Estimates, from a fitted model

Columns: ML-estimated band gap energy [eV]; ML-estimated static dielectric constant ε_s
K2ZrSe3 = 1.9, 16.0
Pt0.9Pd0.1Se2 = 0.9, 21.4
InHg4As3.7Br2.3 = 1.5, 19.5
CaCe2Se4 = 1.9, 17.1
K2GeSm4O9 = 4.8, 15.4
Zr0.92Nb0.08Se2 = 0.8, 42.3
NaZn2BBr2O3 = 5.9, 4.92
CsSc(SO3)2 = 5.5, 7.8
Ca2.9Sr0.1TeO6 = 4.3, 12.8
LiS = 2.2, 9.3
Al1.02In1.96Ga1.02P1.2As2.8 = 1.6, 12.7
ScHSe1.6O0.4 (Pnma, orthorhombic) = 2.0, 14.4
RbPrO2 = 4.4, 15.0
NaLa1.94Y0.06TaO6 = 4.5, 23.9
NaZnN = 1.4, 13.2
Tl2SeBr6 = 2.0, 14.0
Ba3Sb4S9 = 2.0, 27.0
Hg2Cd3I10 = 2.9, 9.3
Ga1.94Fe0.06O3 = 4.4, 11.9
B2S2.9Se0.1 = 2.7, 5.7
EuBa2GeSe4 = 1.9, 15.1
Bi2.76Al0.24ClO4 = 3.0, 33.6
Lu0.5Mg0.92Ga1.5O4 = 4.8, 10.2
TlBiSe3 = 0.66, 57